Surrogate-model predictions

| crystal | theory | remark | work of separation [J/m²] |
|---|---|---|---|
| PtSn(10-10)/TiGa3(101) | ML-r2SCAN+rVV10 | - | 2 |
| ThSe(100)/cubic GeTe(100) | ML-r2SCAN+rVV10 | this method failed a lab check: work of separation | 1.6 |
| Cu3Au(111)/Y-ended YB2(0001) (aluminium diboride structure) interface | ML-r2SCAN+rVV10 | this method has passed no lab check, and failed one on pairs that react | 2.9 |
| Sc5Ge3(0001)/MgPd(111) | ML-r2SCAN+rVV10 | - | 3.4 |
| KF(100)/AlSb(110) | ML-r2SCAN+rVV10 | - | 0.2 |
| Li3TaO4(001)/Sr2In2O5(100) | ML-r2SCAN+rVV10 | - | 1.6 |
| TbAs(100)/tetragonal GeO2(100) | ML-r2SCAN+rVV10 | this method failed a lab check: work of separation | 1 |
| LiI(110)/AlInAs2(112) [zincblende (110)] | ML-r2SCAN+rVV10 | - | 0.6 |
| Fd-3m MgAl2O4(110) on Pnma LaInO3(100) | ML-r2SCAN+rVV10 | - | 2.3 |
| Ir(111) on Ti-ended Ti2SC(0001) (211 MAX structure) | ML-r2SCAN+rVV10 | this method has passed no lab check, and failed one on pairs that react | 5.9 |
| HoS(100)/LaGa2(10-12) | ML-r2SCAN+rVV10 | - | 1.3 |
| ErAs(100)/TiSb2(110) | ML-r2SCAN+rVV10 | - | 1.1 |